Compound & Space group & Case & Method & Remark & (0/+1) thermodynamic transition level above the valence band edge [eV] \\
\hline
scandium(III) sulfide & Fddd & Cl-for-S substitution & ML-r2SCAN with HSE06 band edges & further charges may be stable & 1.96 \\
K$_{2}$MgZnP$_{2}$ & Ibam & P-on-Mg antisite defect & ML-HSE06 & further charges may be stable & 1.05 \\
In2TeO6 & P321 & Sn on In's site & ML-r2SCAN with HSE06 band edges & further charges may be stable & 3.04 \\
cubic antiperovskite Ba$_{3}$BiN & - & N self-interstitial & ML-DD-RSH-CAM & further charges may be stable & 0.61 \\
Sr$_{4}$AlVO$_{8}$ & P2$_{1}$/c & Al vacancy & ML-r2SCAN with HSE06 band edges & further charges may be stable & 1.40 \\
SrMg5Bi4 & P-3m1 & interstitial Bi & ML-HSE06 & further charges may be stable & 0.39 \\
SrGaAlS$_{4}$ & P4/nbm & N-for-S substitution & ML-HSE06 & further charges may be stable & 0.82 \\
Na$_{6}$Li$_{2}$MnO$_{6}$ & R-3 & O self-interstitial & ML-r2SCAN with HSE06 band edges & further charges may be stable & 0.76 \\
Gd$_{12}$GeO$_{20}$ & I23 & F-for-O substitution & ML-DD-RSH-CAM & further charges may be stable & 5.92 \\
Gd3In5O12 & R-3 & interstitial O & ML-HSE06 & further charges may be stable & 0.70 \\
Zr$_{3}$Te$_{2}$W$_{4}$O$_{24}$ & P2$_{1}$3 & interstitial H atom & ML-r2SCAN with HSE06 band edges & further charges may be stable & 3.66 \\
BaPt$_{2}$P$_{3}$ & P2$_{1}$/c & Se-for-P substitution & ML-DD-RSH-CAM & further charges may be stable & 0.40 \\
titanium tetrafluoride & Fdd2 & Ti self-interstitial & ML-r2SCAN with HSE06 band edges & further charges may be stable & 5.92 \\
Mg$_{2}$SnSiAs$_{4}$ & I-4 & Al-for-Si substitution & ML-r2SCAN+rVV10 with HSE06 band edges & further charges may be stable & 0.06 \\
SbAsSe3 & Pnma & Hf on As's site & ML-r2SCAN with HSE06 band edges & further charges may be stable & 1.04 \\
silver metavanadate & Cm & Mn-for-vanadium substitution & ML-r2SCAN with HSE06 band edges & further charges may be stable & 0.74 \\
PtGeSe & Pca2$_{1}$ & Cl-for-Se substitution & ML-r2SCAN with HSE06 band edges & further charges may be stable & 0.81 \\
HgCdTeSe & R3m & F-for-Te substitution & ML-HSE06 & further charges may be stable & 0.37 \\
copper magnesium tin selenide & I-4 & Pb-for-Sn substitution & ML-r2SCAN with HSE06 band edges & further charges may be stable & 0.11 \\
alpha-La$_{2}$W$_{2}$O$_{9}$ & - & interstitial H atom & ML-HSE06 & further charges may be stable & 3.72 \\
TlAcGeS4 & P21/m & interstitial Ac & ML-HSE06 & further charges may be stable & 2.51 \\
Sr2VN3 & C2/c & C on N's site & ML-DD-RSH-CAM & further charges may be stable & 0.67 \\
GaSiSe & R-3m & Cl-for-Se substitution & ML-DD-RSH-CAM & further charges may be stable & 1.32 \\
SiZrO$_{4}$ & P-1 & O self-interstitial & ML-HSE06 & further charges may be stable & 1.28 \\